Provenance: each value below was estimated by a machine-learned model emulating the named method, and none was calculated or measured. Some random noise has been added.

Turning to a complex of a silver interstitial defect and a vanadium interstitial defect in α-germanium, the ML-HSE06 hybrid DFT binding energy (positive if they attract) (between neutral defects) amounts to 0.8 eV.
The ML-HSE06 hybrid DFT functional places the incremental interstitial binding energy for a single Mo interstitial bound to the vacancy-dopant cluster AsV in diamond-cubic Ge (remark: all defects neutral) at 3.1 eV.
According to ML-HSE06 hybrid DFT, the binding energy (positive if they attract) (between neutral defects) for a complex of interstitial iron and aluminum on a lattice site (Fe_i–Al_Ge) in Ge equals 1.0 eV.
[ML-HSE06 hybrid DFT] The association energy (energy cost of separating the pair) for neutral pair from neutral constituents for the Pdᵢ–Br_Si center in diamond cubic elemental silicon is about 1.8 eV.
Based on ML-HSE06 hybrid DFT, the binding energy (positive if they attract) (between neutral defects) for the Au_Si-Na_i associate in Si (elemental silicon) is estimated at 1.3 eV.
Entry for the C interstitial trapped by a vacant site bordered by four Be in substitutional positions in diamond-cubic Ge (Fd-3m, No. 227) (remark: all defects neutral): ML-HSE06 hybrid DFT interstitial trapping energy = about 3.4 eV.
Turning to the Na-O pair (Na(Si)–O(Si)) in zincblende SiGe (ordered mixed crystal), the ML-HSE06 hybrid DFT binding energy (positive = bound) for neutral defects amounts to 2.3 eV.
Our ML-HSE06 hybrid DFT estimate of the pair binding energy (neutral pair from neutral constituents, > 0 is attractive) for a complex of a substitutional B atom and the Zn interstitial (B_Ge–Znᵢ) in diamond-cubic germanium (Fd-3m) is 1.01 eV.
The predicted pairing energy (neutral pair from neutral constituents, > 0 is attractive) for the (Nb_Ge–W_Ge) defect complex in diamond-cubic germanium (Fd-3m), using ML-HSE06 hybrid DFT, is 1.9 eV.
Property: binding energy (positive if they attract) (between neutral defects); system: Ni on Ge's site next to interstitial Au in diamond-cubic Ge (Fd-3m); ML-HSE06 hybrid DFT value: 0.9 eV.
